Surrogate-model predictions

surrogate r2SCAN predicts that As migration by the vacancy mechanism in SiC [F-43m] (3C, on C's site, paired with a vacancy of C, charge -1) has a migration barrier of 4.38 eV.
ML-HSE06 predicts that Cl at an O site paired with Sn at an Al site in θ-Al2O3 (remark: shallow levels aren't counted) has a transition level for 0/-2 relative to the VBM of 6.48 eV.
ML-predicted r2SCAN predicts that the S_C–V_C complex carrying total charge +1 in C [Fd-3m] (diamond-cubic) has a diffusion barrier of 7.62 eV.
ML-HSE06 predicts that the Nb-on-Hf substitution paired with I occupying one O site at nearest-neighbour distance in monoclinic HfO2 has an energy gain upon I_O(+3) + Nb_Hf(+1) → I_O–Nb_Hf(+4) of -0.34 eV.